Estimates for ideal, clean interfaces

crystal & method & W_sep [J/m²] \\
\hline
hexagonal PtSn (10-10) grown on tetragonal SrNb4O6 (001) & ML-r²SCAN+rVV10 & 1.38 \\
cubic ZrMo2 (111) grown on rhombohedral Ti5Al2C3 (0001) & ML-r²SCAN+rVV10 & 5.29 \\
orthorhombic YGe (111) grown on bcc Na (110) & ML-r²SCAN+rVV10 & 0.84 \\
Im-3m W(110) on P6/mmm YGa2(10-11) & ML-r²SCAN+rVV10 & 3.4 \\